Surrogate-model predictions

compound; method; remark; separation work [J/m²]
Pnnm CuSe2(001) on P63mc ZnO(10-10); ML-r2SCAN+rVV10; this method failed a lab check: work of separation; 0.77